Approximate values from a learned model for known or invented materials (not first-principles results)

ML-DFT-r2SCAN predicts that Cd3BeS4 [Pmn21] has an ε$_{∞}$ (r2SCAN) of 5.37.